Output of a DFT surrogate (not first-principles results):

We ran ML-r2SCAN+U on tetragonal O5 W2(1 3 0) surface (I-4) and found that its E_surf is 0.97 J/m2.
We ran ML-r2SCAN on orthorhombic O4 Pt1 Ti1(0 1 0) surface (Pca2_1) and found that its E_surf is 1.50 J/m2.
When rhombohedral ordered Cs0.5Na0.5AlCl4(11-20) surface (R-3) is calculated with ML-r2SCAN+rVV10, the E_surf is 0.16 J/m2.
We ran ML-r2SCAN+rVV10 on monoclinic K6 O1 Si2 Te6(0 1 0) surface (P2_1/c) and found that its E_surf is 0.27 J/m2.
When tetragonal Li3 Se4 Ta1(1 1 0) surface (I-42m) is calculated with ML-r2SCAN+rVV10, the E_surf is 0.36 J/m2.
When tetragonal ordered Si0.75Ge0.25O2(1 0 5) surface (I-42m) is calculated with ML-r2SCAN, the E_surf is 1.50 J/m2.
When the (100) surface of Sr3CdO (Pm-3m) is calculated with ML-r2SCAN, the E_surf is 0.48 J/m2.
We ran ML-r2SCAN on cubic Co1 Ni1 Rh2(1 1 1) surface (Fm-3m) and found that its E_surf is 2.29 J/m2.